formula & method & remark & work of separation [J/m²] \\
\hline
Ag(111) on YF3(001) (β-YF3 structure) & ML-r2SCAN+rVV10 & this method failed a lab check & 0.5 \\
BaWO4(001) (scheelite structure)–Tl(0001) interface & ML-r2SCAN+rVV10 & this method failed a lab check & 0.4 \\
ThO2(111) (fluorite structure)–Au(001) interface & ML-r2SCAN+rVV10 & this method failed a lab check & 0.8 \\
PtSi(111) (MnP structure)–Pt(111) interface & ML-r2SCAN+rVV10 & this method failed a lab check & 3.6 \\
Pt(111) on Al-ended V2AlC(0001) (211 MAX structure) & ML-r2SCAN+rVV10 & this method failed a lab check & 4.8 \\
LaScO3(100) (orthorhombic perovskite structure)–Rh(111) interface & ML-r2SCAN+rVV10 & this method failed a lab check & 1.6 \\
YAlO3(100) (orthorhombic perovskite structure)–NiAl(110) interface & ML-r2SCAN+rVV10 & this method failed a lab check & 1.4 \\
MoO2(100) (tugarinovite structure)–Mg(0001) interface & ML-r2SCAN+rVV10 & this method failed a lab check & 1.9 \\
Sr(111) on Ta-ended Ta2B(001) (CuAl2 structure) & ML-r2SCAN+rVV10 & this method failed a lab check & 1.9 \\
NiGe(111) (MnP structure)–Re(0001) interface & ML-r2SCAN+rVV10 & this method failed a lab check & 3.7 \\
GaN(11−20) (wurtzite structure)–W(110) interface & ML-r2SCAN+rVV10 & this method failed a lab check & 2.9 \\
TiN(001) on Sc2O3(110) (bixbyite structure) & ML-r2SCAN+rVV10 & this method failed a lab check & 1.3 \\
V-terminated SrVO3(001) (cubic perovskite structure)–AgMg(110) interface & ML-r2SCAN+rVV10 & this method failed a lab check & 1.6 \\
BaF2(110) (fluorite structure)–CuZn(110) interface & ML-r2SCAN+rVV10 & this method failed a lab check & 0.4 \\
V-terminated SrVO3(001) (cubic perovskite structure)–Au(001) interface & ML-r2SCAN+rVV10 & this method failed a lab check & 1.0 \\
Zr-terminated CaZrO3(010) (orthorhombic perovskite structure)–Sb(0001) interface & ML-r2SCAN+rVV10 & this method failed a lab check & 0.4 \\